# Values estimated by a neural network

the junction between PbHf0.25Ti0.75O3 and SrSnO3 (substrate: BaTiO3(001)) was studied in an ML model of a dielectric-dependent hybrid with spin–orbit coupling (remark: this method failed a lab check), where its valence band offset (first layer relative to the second layer) equals 1.7 eV.
Within ML-r2SCAN+rVV10, Eu2ZnAs2 (No. 36) is found to have a rigidity modulus of 33 GPa.